Machine-learning estimates, not calculations

According to surrogate HSE06, P on N's site next to Sn on Si's site in beta-Si3N4 [P63/m] (remark: shallow levels aren't counted) has a 0/-2 thermodynamic level (from VBM) of 3.98 eV.
At the estimated HSE06 level, a complex of the Be_Mg substitutional defect and B on the Mg sublattice at nearest-neighbour separation in rock-salt MgO (remark: shallow levels aren't counted) shows a transition level above valence band (-1/-2) of 6.14 eV.
According to estimated HSE06, the 1NN complex of one Ni atom in place of a host Zn atom with Sn occupying one Zn site in zinc-blende ZnS (remark: shallow levels aren't counted) has a thermodynamic +2/+1 level above the valence band of 1.58 eV.
At the estimated HSE06 level, Ca substituting for Sn paired with substitutional Si on the Sn sublattice in rutile SnO2 (remark: shallow levels aren't counted) shows a thermodynamic charge transition level (+2/+1) from the valence band of 0.03 eV.
At the estimated HSE06 level, the Lu_Si-Sc_Si pair in zircon, ZrSiO4 (remark: shallow levels aren't counted) shows a +2/+1 charge-state transition energy above the VBM of 0.25 eV.
At the estimated HSE06 level, one Na atom in an interstitial position next to the Se_Si substitutional defect in silicon (remark: shallow levels aren't counted) shows a transition level above valence band (+2/+1) of 0.21 eV.
According to surrogate HSE06, a complex of an Al_Si substitution and an extra, interstitial chromium atom in Si2N2O [Cmc21] (remark: shallow levels aren't counted) has a +1/0 thermodynamic level (from VBM) of 2.17 eV.
According to estimated HSE06, substitutional In on the Zr sublattice beside Cd on the Zr site in monoclinic ZrO2 [P21/c] (remark: shallow levels aren't counted) has a ε(0/-1) above the valence band maximum of 0.87 eV.
At the surrogate HSE06 level, the 1NN complex of the P-on-Si substitution with the V_Si defect in 4H-SiC (remark: shallow levels aren't counted) shows a E(-1/-2) − E_VBM of 2.32 eV.
At the estimated HSE06 level, the nearest-neighbour configuration of one Si atom in place of a host Hf atom and the Cd_Hf substitutional defect in baddeleyite-type HfO2 (remark: shallow levels aren't counted) shows a (+1/0) level measured from the valence band maximum of 0.57 eV.
According to surrogate HSE06, Ca on La's site next to Mn on La's site in rhombohedral LaAlO3 (remark: shallow levels aren't counted) has a ε(-2/-3) referenced to the valence band edge of 4.95 eV.
At the ML-estimated HSE06 level, a zirconium vacancy next to a vacancy on the zirconium site in Hf0.5Zr0.5O2 in hafnia's polar orthorhombic form, with Hf and Zr in alternate (001) planes (remark: shallow levels aren't counted) shows a transition level above valence band (-3/-4) of 2.08 eV.